tetragonal Mo2Cu3Ti3Cs6O17 in P-4, No. 81; ML-r²SCAN+U, with HSE06's ε∞; static k value 10.5
Rh (001) deposited on CaF2 (111); ML-r²SCAN+rVV10 (remark: this method failed a lab check); interfacial cleavage energy 0.59 J/m²
P42/mnm ZnSb2O6 (100) with an Im-3m W (110) overlayer; ML-r²SCAN+rVV10 with HSE06 band edges (remark: this method failed a lab check); φ_Bn -0.55 eV
monoclinic Ba-Au-Sn-Bi compound BaAu2SnBi in P21/m, No. 11; ML-r2SCAN; E_form -0.60 eV atom⁻¹
Zr5Si3 in contact with CdZnTe2 (110); ML-r2SCAN; interfacial energy per unit area (γ_int) 0.60 J/m²
V3AsO9 in Cc; ML-r2SCAN; G 9.7 GPa
monoclinic PON in Cc, No. 9; ML-r2SCAN; high-frequency dielectric constant 3.03
melt-quenched amorphous yttrium silicon oxynitride (Y0.52Si0.48O0.925N0.543); ML-r2SCAN (remark: a learned potential made the glass); estimated E_g (with band tails) 3.38 eV